ML-r2SCAN+rVV10 gives Hf3Sn2Te4Se13 (Pnn2) an estimated direct-gap volume deformation potential aV of 1.9 eV.

ML-r2SCAN predicts that K3MoH8 (I-42m) has a separation of the two highest valence bands in the VBM spin channel of 1.81 eV.

ML-r2SCAN+rVV10 gives hexagonal NbSi2(0001) deposited on half-Heusler LiZnP(110) an interface dipole potential step ΔV of 0.5 eV.

ML-r2SCAN+U predicts that SrBiPtFeO6 (P-1) (for T = 300 K) has a median group velocity of heat-carrying phonons of 2.4 km s⁻¹.

ML-r2SCAN+U gives FeWO3 (Pnma) (at 300 K) a ρc_v of 3.0 MJ/(m³ K).

ML-r2SCAN predicts that Ca2Zn2Ga3 (P4/mmm) has an unscreened plasma energy of the conduction electrons of 5.7 eV.

ML-r2SCAN predicts that Ba2Zn2As2S (C2/m) has a lattice vibrational free energy at 50 K of 23 meV atom⁻¹.

ML-r2SCAN predicts that CuZnHg (Imm2) has a reflectance (λ = 450 nm) of 69 %.

ML-r2SCAN gives Zr5Ni2Rh (I4/mcm) a V/N of 18 Å3/atom.

ML-r2SCAN predicts that Ti3Ru3Bi2 (R32) has a spin polarization at the Fermi level of 16 %.

ML-r2SCAN predicts that PtCoRh2C (P4/mmm) has a B of 257 GPa.

ML-r2SCAN gives TmFeAs (Pnma) an elastic anisotropy (universal index) of 0.3.

ML-DD-r2SCANH with spin-orbit coupling predicts that Ca3BeAl2HN5 (P-1) has a lowest direct band-to-band transition energy minus band gap in DD-r2SCANH of 0.09 eV.

ML-r2SCAN+rVV10 predicts that TmBiOSe2 (P4/nmm) has an E_CB2 − E_CB1 of 0.0 eV.

ML-r2SCAN+U predicts that Mn2IrO6 (Pbcn) has an rms band velocity at the Fermi level of 1.3 ×10⁵ m/s.

ML-r2SCAN+rVV10 gives cubic ScPtSb(100) deposited on rhombohedral AlF3(01-12) a minimum interfacial distance of 2.1 Å.

ML-r2SCAN+U shifted to the HSE06 gap predicts that CaCr3(P2O7)2 (P2_1/c) has a 589 nm absorption coefficient due to k-conserving transitions of 0 per μm.

ML-r2SCAN+rVV10 with HSE06 band edges predicts that Pm(Cd) in ZnCd3S4 (P-43m) (remark: further charges may be stable; 4f levels left out) has an E_CBM - E(+/0) of 0.0 eV.

ML-r2SCAN gives Y5Ge3As (P6_3/mcm) a Drude plasma energy (maximum over directions) of 0.9 eV.

ML-r2SCAN predicts that ScHfPtCu (F-43m) has a reflectance (λ = 633 nm) of 55 %.

ML-r2SCAN gives AgCuF6 (P-1) a modulus of elasticity of 58 GPa.

ML-r2SCAN gives TiCo6P4 (P-6m2) a ρ × λ (best axis) of 26 ×10⁻¹⁶ Ω m².

ML-r2SCAN predicts that Mg3NbMo8 (Immm) has a luminous transmittance T_lum for a 10 nm thin film of 15 %.

ML-r2SCAN gives MgAu2Rh6 (P4/mbm) a cohesive energy (E_coh) of 4.6 eV/atom.